- rhombohedral CrTa₃(PO₄)₆ (space group R3, #146), calculated at 300 K: ML-r2SCAN+U lattice thermal conductivity κ_pure of isotopically pure material 1.33 W/(m K)
- melt-quenched amorphous Sn-Zr-Na-O (cation ratio Sn:Zr:Na = 47:27:26): ML-r2SCAN with HSE06's shift (remark: a learned potential made the glass; this method failed a lab check) predicted Tauc gap 3.58 eV
- cubic Na₂BeH₆ (space group Fm3̄m, #225), Be interstitial: ML-DD-RSH-CAM (remark: further charges may be stable) trap level E_t − E_v (0/-1) 6.08 eV
- orthorhombic Pr₄YVO₇F₄ (space group Pmm2, #25): ML-DFT (r2SCAN) hole eff. mass 20.6 m0